# Estimates from a network trained on simulations for possibly hypothetical materials (not first-principles results)

Compound & Space group & Method & Bulk modulus [GPa] \\
\hline
Au6ScSi2 & P4/mmm & ML-r²SCAN & 132 \\
Sr2YPt4Ga3 & P-4m2 & ML-r²SCAN & 94 \\
Ta6Nb17In & I-4m2 & ML-r²SCAN & 179 \\
MnCsAsH4Cl4 & P21/c & ML-r²SCAN & 12.6 \\
C12H30IKN6O6 & R-3 & ML-r2SCAN+rVV10 & 15.9 \\
AlIn4Ni5 & P2/m & ML-r²SCAN & 130 \\
Ir2SnInN & P4/mmm & ML-r²SCAN & 189 \\
CuSbTe & P3m1 & ML-r²SCAN & 57 \\